Approximate values: calculated results with some random noise added.

We consider C2/c Ba2ZnO3(001) on Fd-3m Ge(100), for which the approximate r2SCAN+rVV10 with HSE06 band edges VBO (film − the substrate) is about -3.03 eV.
For a system consisting of PuBr3-type DyCl3(001) with an α-Bi2Ti4O11(201) overlayer (remark: 4f levels left out), the approximate r2SCAN+rVV10 with HSE06 band edges VBO (film − the substrate) is 0.19 eV.
If approximate r2SCAN+rVV10 with HSE06 band edges is used for cubic AlP(110) with a cubic CeO2(110) overlayer, the resulting VBO (film − the substrate) is about -2.44 eV.
For the VBO (film − the substrate) of zircon-type HfSiO4(110) with a rock-salt MgO(100) overlayer, approximate r2SCAN+rVV10 with HSE06 band edges yields about 1.51 eV.
Approximate r2SCAN+rVV10 with HSE06 band edges puts the VBO (film − the substrate) for Cmcm Gd3NbO7(100) on Fd-3m La2Hf2O7(110) (remark: 4f levels left out) at 0.36 eV.
In the approximate r2SCAN+rVV10 with HSE06 band edges description of rhombohedral GeSb2Te4(0001) with a tetragonal SrCu2O2(100) overlayer, the VBO (film − the substrate) is about -0.48 eV.
For a system consisting of tetragonal CuGaS2(110) with a c-BN(110) overlayer, the approximate r2SCAN+rVV10 with HSE06 band edges VBO (film − the substrate) is -1.35 eV.
This section concerns rhombohedral MgPdF6(21-3-2) with an orthorhombic PtO2(110) overlayer, whose VBO (film − the substrate) in approximate r2SCAN+rVV10 with HSE06 band edges is 2.48 eV.
The VBO (film − the substrate) for orthorhombic Ag2O3(110) with an InSe(0001) [P63/mmc] overlayer, according to approximate r2SCAN+rVV10 with HSE06 band edges, is -0.16 eV.
Entry for tetragonal PbTiO3(100) with a hexagonal ZnS(10-10) [4H polytype] overlayer: approximate r2SCAN+rVV10 with HSE06 band edges VBO (film − the substrate) = about 0.64 eV.
Turning to orthorhombic Si2N2O(010) with a rhombohedral YOF(0001) overlayer, the approximate r2SCAN+rVV10 with HSE06 band edges VBO (film − the substrate) amounts to about -1.9 eV.
Density functional theory with approximate r2SCAN+rVV10 with HSE06 band edges puts the VBO (film − the substrate) for tetragonal Ba2CaWO6(001) with a trigonal CaMg2As2(10-11) overlayer at 3.3 eV.
The approximate r2SCAN+rVV10 with HSE06 band edges value of the VBO (film − the substrate) for wurtz-stannite Cu2ZnSiS4(010) with a hexagonal MgTe(10-10) overlayer is 0.48 eV.
Approximate r2SCAN+rVV10 with HSE06 band edges puts the VBO (film − the substrate) for Pna21 LiB3O5(100) on Fd-3m ZnAl2S4(110) at -4.50 eV.
